Surrogate-model predictions

Within estimated r2SCAN+rVV10, a film of Ag(111) on corundum-structured In₂O₃(011̄2) (remark: this method failed a lab check: a work of adhesion's change between two substrates) is found to have an interfacial work of separation of 1.3 J/m2.